Approximate values from a learned model for materials that may not exist (not calculations)

Calculations on the Mg9Pd4Sm11 (010) surface [Cmmm, orthorhombic] with ML-r2SCAN yield an adsorption energy of H by r2SCAN of -0.93 eV.

With ML-r2SCAN, we obtain for SbSn2Y3Zr2 [P4/nmm, tetragonal] a formation energy of -0.85 eV/atom.

With ML-r²SCAN+U, we obtain for MnO6PtSe [Aem2, orthorhombic] a mean electron effective mass of 1.08 m_e.

Calculations on the β-Ga2O3–β-Al1.5In0.5O3 heterointerface on β-Al0.75Ga1.25O3(−201) with an ML model of a dielectric-dependent hybrid + SOC (remark: this method failed a lab check) yield an electron barrier from the first layer into the second of 0.94 eV.

With ML-r²SCAN and r²SCAN+rVV10, we obtain for Na2Se3Sn [P-1, triclinic] a static dielectric constant of 9.5.

With ML-r²SCAN+rVV10, we obtain for the TiN (100)/In2O3 (100) interface (remark: this method failed a lab check) a work of separation of 1.80 J/m².

Calculations on amorphous Te-Ga-Sb-Se (19 at.% Ga, 11 at.% Sb and 10 at.% Se, balance Te) with ML-r²SCAN+D3 (remark: a learned potential made the glass) yield a formation energy of -0.14 eV/atom.

With ML-r2SCAN, we obtain for the P12Rh3RuSn (301) surface [Im-3, cubic] a surface energy of 1.26 J/m2.